Estimates for ideal, clean interfaces

ThN(100) on top of hexagonal CdSe(11$\bar{2}$0) by estimated r2SCAN+rVV10 (remark: this method failed a lab check: work of separation) → work of separation per unit area 1.18 J/m2
Au(100) on top of Nb$_3$Si(100) by estimated r2SCAN+rVV10 → work of separation per unit area 3.54 J/m2
MgV$_2$O$_6$(001) on top of GdNbO$_4$(010) by estimated r2SCAN+rVV10 → work of separation per unit area 0.71 J/m2
Pm-3n V3Sn(100) on Pm-3m LaMg(100) by estimated r2SCAN+rVV10 → work of separation per unit area 2.33 J/m2
RuB$_2$(001) on top of ZnTe(110) by estimated r2SCAN+rVV10 (remark: this method failed a lab check: work of separation) → work of separation per unit area 1.56 J/m2
F-43m GaSb(111)B on R-3 MgTiO3(0001) by estimated r2SCAN+rVV10 → work of separation per unit area 1.01 J/m2
V$_2$O$_5$(001) on top of CaO$_2$H$_2$(0001) by estimated r2SCAN+rVV10 → work of separation per unit area 0.35 J/m2
CoGa$_3$(100) on top of NiSi(111) by estimated r2SCAN+rVV10 → work of separation per unit area 2.79 J/m2
Fd-3m Bi2Sn2O7(110) on F-43m GaP(110) by estimated r2SCAN+rVV10 → work of separation per unit area 0.91 J/m2
Be(0001) on top of InP(111)B by estimated r2SCAN+rVV10 (remark: this method failed a lab check: work of separation) → work of separation per unit area 1.64 J/m2
PtSn(10$\bar{1}$0) on top of CoSi$_2$(111) by estimated r2SCAN+rVV10 → work of separation per unit area 1.87 J/m2
Fd-3m Bi2Ir2O7(110) on F-43m CdS(110) by estimated r2SCAN+rVV10 (remark: this method failed a lab check: work of separation) → work of separation per unit area 1.21 J/m2